Rough figures, taken from calculations and perturbed at random.

We consider tetragonal Ba₂HfS₄(001)/orthorhombic iron diselenide (010), for which the approximate r2SCAN+rVV10 with HSE06 band edges valence band offset E_v(film) − E_v(substrate) is -0.82 eV.
Turning to orthorhombic bismuth vanadate (001)/tetragonal platinum(II) sulfide (110), the approximate r2SCAN+rVV10 with HSE06 band edges valence band offset E_v(film) − E_v(substrate) amounts to -1.51 eV.
Applied to orthorhombic tin monosulfide (100)/cubic gadolinium oxide (110) (remark: 4f levels left out), approximate r2SCAN+rVV10 with HSE06 band edges gives the valence band offset E_v(film) − E_v(substrate) as about 2.44 eV.
For Pa-3 RuTe2(111) on R3m ZrCl2(0001), we find the approximate r2SCAN+rVV10 with HSE06 band edges valence band offset E_v(film) − E_v(substrate) to be about -1.3 eV.
For rhombohedral barium titanate (112̄0)/cubic lead sulfide (100), the approximate r2SCAN+rVV10 with HSE06 band edges valence band offset E_v(film) − E_v(substrate) is -2.60 eV.
The approximate r2SCAN+rVV10 with HSE06 band edges value of the valence band offset E_v(film) − E_v(substrate) for P63/mmc MgMoN2(10-10) on Pmc21 AlInN2(100) [wurtzite (11-20)] is 2.29 eV.
The value we adopt for the approximate r2SCAN+rVV10 with HSE06 band edges valence band offset E_v(film) − E_v(substrate) of cubic gallium nitride (100)/rock-salt lead polonide (100) is -2.13 eV.
In this work, the valence band offset E_v(film) − E_v(substrate) for rock-salt potassium iodide (110)/tetragonal barium ditelluride (112) at the approximate r2SCAN+rVV10 with HSE06 band edges level is about -1.73 eV.
For I-42d AgInS2(101) on P63/mmc InGaO3(0001), the valence band offset E_v(film) − E_v(substrate) at the approximate r2SCAN+rVV10 with HSE06 band edges level of theory is 2.26 eV.
We consider R-3m Bi2GeTe4(0001) on P42/mnm MgF2(110), for which the approximate r2SCAN+rVV10 with HSE06 band edges valence band offset E_v(film) − E_v(substrate) is 5.76 eV.
